According to ML-r2SCAN meta-GGA, monoclinic Sb2O5 (space group C2/c, monoclinic) has a bulk modulus of 152 GPa. According to ML-r2SCAN, quasi-harmonic to first order, HfMg2Zr7O18 (space group C2/m) has an average linear CTE at 300 K (r2SCAN) of 6.8 ppm/K. At the ML model of a dielectric-dependent hybrid with spin–orbit coupling level, a β-Al1.25In0.25Ga0.5O3/β-Al0.75In0.5Ga0.75O3 heterostructure on β-Al0.25Ga1.75O3(010) (remark: this method failed a lab check) shows a conduction band offset ΔE_c (positive if lower in the first layer) of -0.83 eV. According to ML-r2SCAN meta-GGA, a monoclinic LiAc(CN2)2(001) slab (space group P2_1/m, monoclinic) (from the bulk band edges) has an IP of 5.43 eV. At the ML-r2SCAN meta-GGA level, the (001) surface of BaSr2TcO5 (space group Immm) shows a surface energy per unit area of 0.89 J m⁻². According to ML-r2SCAN+rVV10 with HSE06 band edges, tantalum (110) deposited on zinc aluminate (001) (spinel type) has an electron barrier height of 1.91 eV. According to ML-r2SCAN+D3, amorphous As12Ga88 (remark: a learned potential made the glass) has a predicted band gap excluding tail states of 1.73 eV. According to ML-HSE06 hybrid DFT, amorphous (SiO2)0.639(Y2O3)0.184(Sc2O3)0.177 (remark: a learned potential made the glass) has a predicted electronic band gap taking tail states into account of 5.67 eV. According to ML-r2SCAN with HSE06 band edges, the germanium (110)–yttrium dicarbide interface (remark: this method failed a lab check) has an electron barrier height of 0.52 eV. According to ML-r2SCAN meta-GGA, a trigonal CuAl3O2N2(01-12) slab (space group P-3m1, trigonal) (from the bulk band edges) has an IP of 4.53 eV. According to ML-r2SCAN meta-GGA, rhombohedral LiCu3Po3 (space group R-3, rhombohedral) has a plasma energy ħω_p of 3.23 eV. At the ML-r2SCAN meta-GGA level, tetragonal Ca9SiSn3O3 (space group P4/mmm, tetragonal) shows a hole effective mass of 0.205 m_0. According to ML-r2SCAN meta-GGA, orthorhombic BiGa3O6 (space group Pbcm, orthorhombic) (remark: without LO-TO splitting) has a highest phonon wavenumber at q = 0 (without LO–TO splitting) of 814 cm^-1. According to ML-r2SCAN+rVV10, single-layer bismuth selenide supported on copper (110) has an unrelaxed separation energy per unit area of 1.64 J m⁻². At the ML-r2SCAN+rVV10 level, single-layer α-In2Se3 (octahedral indium down) supported on magnesium (0001) shows an unrelaxed separation energy per unit area of 3.43 J m⁻². According to ML-r2SCAN meta-GGA, Al/Tc site exchange in monoclinic AlTcO4 (space group P2_1/c, monoclinic) (charge: 0) has an energy required to interchange two atoms on nearby lattice sites of 0.56 eV. According to ML-r2SCAN on a learned potential's paths, Ba_i diffusion in triclinic Ba7MnAl16O32 (space group P1, triclinic) (ion charge: 2, path: the easiest) has a migration barrier E_m of 1.57 eV. According to ML-r2SCAN+rVV10, orthorhombic Cs4ZnBi2 (space group C222_1, orthorhombic) has a predicted energy band gap of 0.82 eV. At the ML-r2SCAN meta-GGA level, a tetragonal TaMn3NbV(001) slab (space group P4_2/mnm, tetragonal) shows a workfunction of 3.94 eV. According to ML-HSE06 hybrid DFT, a monoclinic NaGeTaO5(100) slab (space group C2/c, monoclinic) (from the bulk band edges) has an IP of 8.39 eV. At the ML-r2SCAN meta-GGA level, a triclinic Gd8GaSc7O24(100) slab (space group P-1, triclinic) shows an IP of 6.02 eV. According to ML-r2SCAN+rVV10, the (100) surface of CsKZn2Sb2S8 (space group I-4) has an IP of 6.07 eV. At the ML-HSE06 with spin–orbit coupling level, a Cd0.9375Mg0.0625Se0.5625Te0.4375/gallium antimonide heterostructure on InP(001) (remark: this method failed a lab check) shows a valence band offset ΔE_v (positive if lower in the second layer) of -1.06 eV. According to ML-r2SCAN meta-GGA, a rhombohedral Li4AlRh3O8(01-111) slab (space group R-3m, rhombohedral) has an IP of 4.25 eV. At the ML-DD-RSH-CAM level, As on Te's site in OsTe2 (space group Pnnm) (remark: further charges may be stable) shows a (0/-) level relative to the valence band maximum of 0.00 eV. According to ML-r2SCAN meta-GGA, amorphous (BaO)0.53(SiO2)0.47 (remark: a learned potential made the glass) has a static k value of 11.2. At the ML-GW (G0W0 from r2SCAN) level, orthorhombic Cd3AsCl3 (space group Pnma, orthorhombic) shows a predicted energy band gap of 2.99 eV. At the ML-HSE06 hybrid DFT level, a Va_N center in orthorhombic NiZrWN4 (space group Pnma, orthorhombic) (remark: further charges may be stable) shows a (+/0) level relative to the valence band maximum of 2.01 eV. According to ML-r2SCAN meta-GGA, a tetragonal Ca5Ir3(102) slab (space group I4/mcm, tetragonal) has a workfunction of 2.85 eV. At the ML-HSE06 hybrid DFT level, rhombohedral NaInCl3 (space group R3, rhombohedral) shows a predicted energy band gap of 3.50 eV. According to ML-r2SCAN meta-GGA, tetragonal Hf2Zn2Al (space group P4/mbm, tetragonal) has a plasma energy ħω_p of 3.36 eV. At the ML-r2SCAN+rVV10 level, monoclinic BiCuW2O8 (space group C2/m, monoclinic) shows an enthalpy of formation of -1.90 eV/atom.